ML estimates for real and hypothetical materials

Ca0.5Pb0.5HfO3/PbTiO3 on PrScO3(001) by an ML model of a dielectric-dependent hybrid with spin–orbit coupling (remark: this method failed a lab check) -> barrier height for electrons going from Ca₀.₅Pb₀.₅HfO₃ to PbTiO₃ -2.03 eV
junction between YScO₃ and K₀.₅Ag₀.₅Ta₀.₅Nb₀.₅O₃, coherently strained to (001)-oriented SrSnO₃ by an ML model of a dielectric-dependent hybrid with spin–orbit coupling (remark: this method failed a lab check) -> barrier height for electrons going from YScO₃ to K₀.₅Ag₀.₅Ta₀.₅Nb₀.₅O₃ -3.08 eV
junction between Y₀.₅Bi₀.₅Al₀.₂₅In₀.₇₅O₃ and AgSbO₃, coherently strained to (001)-oriented Ba₀.₅Pb₀.₅TiO₃ by an ML model of a dielectric-dependent hybrid with spin–orbit coupling (remark: this method failed a lab check) -> barrier height for electrons going from Y₀.₅Bi₀.₅Al₀.₂₅In₀.₇₅O₃ to AgSbO₃ -3.25 eV
junction between Ba₀.₅Pb₀.₅Hf₀.₇₅Ti₀.₂₅O₃ and La₀.₅Bi₀.₅Ga₀.₂₅Sc₀.₇₅O₃, coherently strained to (001)-oriented KTa₀.₂₅Nb₀.₇₅O₃ by an ML model of a dielectric-dependent hybrid with spin–orbit coupling (remark: this method failed a lab check) -> barrier height for electrons going from Ba₀.₅Pb₀.₅Hf₀.₇₅Ti₀.₂₅O₃ to La₀.₅Bi₀.₅Ga₀.₂₅Sc₀.₇₅O₃ 0.40 eV
junction between LaInO₃ and CaZrO₃, coherently strained to (001)-oriented LaSc₀.₂₅In₀.₇₅O₃ by an ML model of a dielectric-dependent hybrid with spin–orbit coupling (remark: this method failed a lab check) -> barrier height for electrons going from LaInO₃ to CaZrO₃ 0.56 eV
junction between Ba₀.₅Sr₀.₅Sn₀.₅Ti₀.₅O₃ and NaSbO₃, coherently strained to (001)-oriented YGaO₃ by an ML model of a dielectric-dependent hybrid with spin–orbit coupling (remark: this method failed a lab check) -> barrier height for electrons going from Ba₀.₅Sr₀.₅Sn₀.₅Ti₀.₅O₃ to NaSbO₃ -2.31 eV
junction between β-(AlₓGa₁₋ₓ)₂O₃ (x = 0.375) and β-Al₀.₅In₀.₂₅Ga₁.₂₅O₃, coherently strained to (−201)-oriented β-Ga₂O₃ by an ML model of a dielectric-dependent hybrid with spin–orbit coupling (remark: this method failed a lab check) -> barrier height for electrons going from β-Al₀.₇₅Ga₁.₂₅O₃ to β-Al₀.₅In₀.₂₅Ga₁.₂₅O₃ -0.30 eV
junction between YScₓIn₁₋ₓO₃ (x = 0.25) and BaₓSr₁₋ₓTiO₃ (x = 0.5), coherently strained to (001)-oriented KTaO₃ by an ML model of a dielectric-dependent hybrid with spin–orbit coupling (remark: this method failed a lab check) -> barrier height for electrons going from YSc₀.₂₅In₀.₇₅O₃ to Ba₀.₅Sr₀.₅TiO₃ -1.93 eV
Y0.5Bi0.5InO3/KTa0.75Sb0.25O3 on Ba0.5Pb0.5TiO3(001) by an ML model of a dielectric-dependent hybrid with spin–orbit coupling (remark: this method failed a lab check) -> barrier height for electrons going from Y₀.₅Bi₀.₅InO₃ to KTa₀.₇₅Sb₀.₂₅O₃ -1.21 eV
junction between β-Al₁.₂₅In₀.₅Ga₀.₂₅O₃ and β-AlₓIn₁₋ₓGaO₃ (x = 0.75), coherently strained to (−201)-oriented β-Al₀.₅In₀.₂₅Ga₁.₂₅O₃ by an ML model of a dielectric-dependent hybrid with spin–orbit coupling (remark: this method failed a lab check) -> barrier height for electrons going from β-Al₁.₂₅In₀.₅Ga₀.₂₅O₃ to β-Al₀.₇₅In₀.₂₅GaO₃ -0.14 eV
junction between PbZrₓTi₁₋ₓO₃ (x = 0.5) and K₀.₅Ag₀.₅Nb₀.₅Sb₀.₅O₃, coherently strained to (001)-oriented LaScO₃ by an ML model of a dielectric-dependent hybrid with spin–orbit coupling (remark: this method failed a lab check) -> barrier height for electrons going from PbZr₀.₅Ti₀.₅O₃ to K₀.₅Ag₀.₅Nb₀.₅Sb₀.₅O₃ -0.06 eV
junction between KTaO₃ and Ca₀.₅Pb₀.₅Zr₀.₅Hf₀.₅O₃, coherently strained to (001)-oriented Ba₀.₅Pb₀.₅SnO₃ by an ML model of a dielectric-dependent hybrid with spin–orbit coupling (remark: this method failed a lab check) -> barrier height for electrons going from KTaO₃ to Ca₀.₅Pb₀.₅Zr₀.₅Hf₀.₅O₃ 1.75 eV
junction between LaGaO₃ and CaTiO₃, coherently strained to (001)-oriented NdScO₃ by an ML model of a dielectric-dependent hybrid with spin–orbit coupling (remark: this method failed a lab check) -> barrier height for electrons going from LaGaO₃ to CaTiO₃ -1.63 eV
junction between β-(AlₓGa₁₋ₓ)₂O₃ (x = 0.75) and β-(InₓGa₁₋ₓ)₂O₃ (x = 0.125), coherently strained to (−201)-oriented β-Al₁.₅Ga₀.₅O₃ by an ML model of a dielectric-dependent hybrid with spin–orbit coupling (remark: this method failed a lab check) -> barrier height for electrons going from β-Al₁.₅Ga₀.₅O₃ to β-In₀.₂₅Ga₁.₇₅O₃ -1.47 eV
junction between La₀.₅Bi₀.₅Al₀.₂₅Sc₀.₇₅O₃ and CaZrO₃, coherently strained to (001)-oriented NdGaO₃ by an ML model of a dielectric-dependent hybrid with spin–orbit coupling (remark: this method failed a lab check) -> barrier height for electrons going from La₀.₅Bi₀.₅Al₀.₂₅Sc₀.₇₅O₃ to CaZrO₃ 1.28 eV
junction between β-AlₓIn₁₋ₓGaO₃ (x = 0.75) and β-(AlₓGa₁₋ₓ)₂O₃ (x = 0.75), coherently strained to (001)-oriented β-Ga₂O₃ by an ML model of a dielectric-dependent hybrid with spin–orbit coupling (remark: this method failed a lab check) -> barrier height for electrons going from β-Al₀.₇₅In₀.₂₅GaO₃ to β-Al₁.₅Ga₀.₅O₃ 0.82 eV
junction between β-Al₁.₂₅In₀.₂₅Ga₀.₅O₃ and β-(AlₓGa₁₋ₓ)₂O₃ (x = 0.375), coherently strained to (001)-oriented β-Ga₂O₃ by an ML model of a dielectric-dependent hybrid with spin–orbit coupling (remark: this method failed a lab check) -> barrier height for electrons going from β-Al₁.₂₅In₀.₂₅Ga₀.₅O₃ to β-Al₀.₇₅Ga₁.₂₅O₃ -0.03 eV
junction between AgNbO₃ and KₓNa₁₋ₓTaO₃ (x = 0.5), coherently strained to (001)-oriented PbSnO₃ by an ML model of a dielectric-dependent hybrid with spin–orbit coupling (remark: this method failed a lab check) -> barrier height for electrons going from AgNbO₃ to K₀.₅Na₀.₅TaO₃ 0.71 eV
junction between AgNbO₃ and LaGaO₃, coherently strained to (001)-oriented K₀.₅Ag₀.₅Ta₀.₇₅Sb₀.₂₅O₃ by an ML model of a dielectric-dependent hybrid with spin–orbit coupling (remark: this method failed a lab check) -> barrier height for electrons going from AgNbO₃ to LaGaO₃ 2.49 eV
β-Al0.75In0.5Ga0.75O3/β-Al1.25In0.25Ga0.5O3 on β-Al0.5Ga1.5O3(001) by an ML model of a dielectric-dependent hybrid with spin–orbit coupling (remark: this method failed a lab check) -> barrier height for electrons going from β-Al₀.₇₅In₀.₅Ga₀.₇₅O₃ to β-Al₁.₂₅In₀.₂₅Ga₀.₅O₃ 0.66 eV
junction between β-(AlₓGa₁₋ₓ)₂O₃ (x = 0.125) and β-Al₀.₇₅In₀.₅Ga₀.₇₅O₃, coherently strained to (001)-oriented β-Al₂O₃ by an ML model of a dielectric-dependent hybrid with spin–orbit coupling (remark: this method failed a lab check) -> barrier height for electrons going from β-Al₀.₂₅Ga₁.₇₅O₃ to β-Al₀.₇₅In₀.₅Ga₀.₇₅O₃ -0.29 eV
interface of BiAl₀.₇₅Sc₀.₂₅O₃ with KNbO₃ grown on KTa₀.₂₅Sb₀.₇₅O₃(001) by an ML model of a dielectric-dependent hybrid with spin–orbit coupling (remark: this method failed a lab check) -> barrier height for electrons going from BiAl₀.₇₅Sc₀.₂₅O₃ to KNbO₃ -0.66 eV
junction between PbTiO₃ and KₓAg₁₋ₓTaO₃ (x = 0.5), coherently strained to (001)-oriented Ba₀.₅Ca₀.₅Hf₀.₅Ti₀.₅O₃ by an ML model of a dielectric-dependent hybrid with spin–orbit coupling (remark: this method failed a lab check) -> barrier height for electrons going from PbTiO₃ to K₀.₅Ag₀.₅TaO₃ 0.32 eV
K0.5Na0.5NbO3/PbHfO3 on SrZrO3(001) by an ML model of a dielectric-dependent hybrid with spin–orbit coupling (remark: this method failed a lab check) -> barrier height for electrons going from K₀.₅Na₀.₅NbO₃ to PbHfO₃ 1.08 eV